Neural-network predictions for possibly hypothetical materials (not first-principles results)

According to ML-HSE06, a (102̄)-oriented surface of MgLaP₂ (space group P2₁/c) (from the bulk band edges) has an ionization potential of 4.03 eV. According to ML-r2SCAN, a (011)-oriented surface of HfTe₂O₆ (space group P2₁/c) (from the bulk band edges) has an ionization potential of 7.17 eV. According to ML-HSE06, a (001)-oriented surface of Cd₄CsP₃ (space group P4/mmm) (from the bulk band edges) has an ionization potential of 2.21 eV. According to ML-r2SCAN+rVV10, a (110)-oriented surface of Ti₄Tl₂O₉ (space group C222₁) (from the bulk band edges) has an ionization potential of 5.97 eV. According to ML-r2SCAN, a (100)-oriented surface of Li₂O (space group P2₁3) (from the bulk band edges) has an ionization potential of 4.17 eV. According to ML-HSE06, a (112)-oriented surface of CuAgLa₂O₂Se₂ (space group P4̄m2) (from the bulk band edges) has an ionization potential of 4.72 eV. According to ML-HSE06, a (101)-oriented surface of BrO₂F (space group P2₁2₁2₁) (from the bulk band edges) has an ionization potential of 9.00 eV. At the ML-r2SCAN level, a (010)-oriented surface of ScBa₃O₄F (space group Pnma) (from the bulk band edges) shows an ionization potential of 3.35 eV. According to ML-r2SCAN, the (102) surface of Sr3LiZnCuSn2S8 (space group I-4) (from the bulk band edges) has an ionization potential of 4.88 eV. According to ML-HSE06, a (101)-oriented surface of Cu₂LiAsS₄ (space group I4̄2m) (from the bulk band edges) has an ionization potential of 5.69 eV. At the ML-HSE06 level, a (011̄2)-oriented surface of ZrBa₂SbO₆ (space group R3) (from the bulk band edges) shows an ionization potential of 3.53 eV. At the ML-r2SCAN+rVV10 level, the (110) surface of Rb2MgSnTe4 (space group I-42m) (from the bulk band edges) shows an ionization potential of 3.47 eV. According to ML-r2SCAN+U, a (010)-oriented surface of GeMnSi₂O₆ (space group C2/c) (from the bulk band edges) has an ionization potential of 6.13 eV. At the ML-HSE06 level, a (011̄)-oriented surface of PdSb₆O₁₆S₂ (space group P1̄) (from the bulk band edges) shows an ionization potential of 6.93 eV. At the ML-r2SCAN+rVV10 level, the (001) surface of CuBiGa4Se8 (space group P-42m) (from the bulk band edges) shows an ionization potential of 5.12 eV. According to ML-HSE06, a (0001)-oriented surface of Al₂GaAgO₄ (space group P6̄m2) (from the bulk band edges) has an ionization potential of 4.31 eV. At the ML-HSE06 level, the (110) surface of Ba3SrTa2Co2O12 (space group Fm-3m) (from the bulk band edges) shows an ionization potential of 7.24 eV. At the ML-r2SCAN level, a (201)-oriented surface of Ir₂Sr₅O₁₀ (space group C222₁) (from the bulk band edges) shows an ionization potential of 3.73 eV. According to ML-HSE06, the (111) surface of NiMnAl2O6 (space group P21/c) (from the bulk band edges) has an ionization potential of 7.98 eV. According to ML-r2SCAN, the (111) surface of NiZrF6 (space group Fm-3m) (from the bulk band edges) has an ionization potential of 9.07 eV. At the ML-r2SCAN level, the (001) surface of Cs3Ca2US6 (space group C2/m) (from the bulk band edges) shows an ionization potential of 2.21 eV. According to ML-HSE06, a (111)-oriented surface of CoYb₂F₈ (space group C2/m) (from the bulk band edges) has an ionization potential of 8.57 eV. At the ML-r2SCAN level, a (001)-oriented surface of Pb₇ZnBa₂₁O₈ (space group Imm2) (from the bulk band edges) shows an ionization potential of 2.00 eV. At the ML-r2SCAN level, a (102)-oriented surface of Nb₄HoAc₃O₁₆ (space group Pnma) (from the bulk band edges) (remark: 4f levels left out) shows an ionization potential of 6.65 eV. According to ML-r2SCAN, a (100)-oriented surface of YNaS₄ (space group P4/nbm) (from the bulk band edges) has an ionization potential of 4.77 eV. According to ML-r2SCAN+rVV10, a (010)-oriented surface of Al₂Te₃Cl₂O₃ (space group C2/m) (from the bulk band edges) has an ionization potential of 5.45 eV. According to ML-HSE06, the (001) surface of GeSi7C8 (space group P-4m2) (from the bulk band edges) has an ionization potential of 5.70 eV. According to ML-HSE06, a (001)-oriented surface of MoRuScMgBa₄O₁₂ (space group Pmmn) (from the bulk band edges) has an ionization potential of 5.15 eV. At the ML-HSE06 level, a (010)-oriented surface of InTlO₂ (space group Pna2₁) (from the bulk band edges) shows an ionization potential of 5.98 eV. According to ML-r2SCAN+rVV10, a (105)-oriented surface of K₂GeTe₅ (space group I4/mcm) (from the bulk band edges) has an ionization potential of 4.19 eV. At the ML-r2SCAN level, the (102) surface of AgSiS4 (space group P2/c) (from the bulk band edges) shows an ionization potential of 5.80 eV.